triclinic Nb2Th3Hf3La6O25 in P1, Mg atom occupying a La lattice site | ML-r2SCAN with HSE06 band edges (remark: further charges may be stable) | (+/0) defect level above the top of the valence band 0.36 eV
tetragonal InAgGeTe4 in I-4, Ge on the In site | ML-HSE06 hybrid DFT (remark: further charges may be stable) | (+/0) defect level above the top of the valence band 0.84 eV
orthorhombic PrBS3 in Pna2_1, S-site vacancy | ML-DD-RSH-CAM (remark: further charges may be stable; 4f levels left out) | (+/0) defect level above the top of the valence band 2.52 eV
hexagonal NaKS2 in P-62m, S-site vacancy | ML-HSE06 hybrid DFT (remark: further charges may be stable) | (+/0) defect level above the top of the valence band 0.19 eV
tetragonal zinc silicon arsenide (ZnSiAs2) in I-42d, Nb atom occupying a Si lattice site | ML-r2SCAN with HSE06 band edges (remark: further charges may be stable) | (+/0) defect level above the top of the valence band 0.44 eV
tetragonal CuSiAgTe3 in P4_3, Mg atom occupying a Cu lattice site | ML-r2SCAN with HSE06 band edges (remark: further charges may be stable) | (+/0) defect level above the top of the valence band 1.16 eV
Y8OsSi7O28 in C2/c, O vacancy | ML-HSE06 hybrid DFT (remark: further charges may be stable) | (+/0) defect level above the top of the valence band 1.76 eV
NaDySe2 in R-3m, Mg on Na's site | ML-HSE06 hybrid DFT (remark: further charges may be stable; 4f levels left out) | (+/0) defect level above the top of the valence band 2.63 eV
scheelite-type potassium periodate, Br atom occupying an O lattice site | ML-r2SCAN with HSE06 band edges (remark: further charges may be stable) | (+/0) defect level above the top of the valence band 2.57 eV
rhombohedral CuSr2O2Br in R-3m, Ti atom occupying a Sr lattice site | ML-r2SCAN with HSE06 band edges (remark: further charges may be stable) | (+/0) defect level above the top of the valence band 2.76 eV
CaSeO4 in I41/a, S on O's site | ML-r2SCAN with HSE06 band edges (remark: further charges may be stable) | (+/0) defect level above the top of the valence band 2.46 eV
rhombohedral gallium fluoride (GaF3) in R-3c, native F interstitial | ML-r2SCAN with HSE06 band edges (remark: further charges may be stable) | (+/0) defect level above the top of the valence band 1.50 eV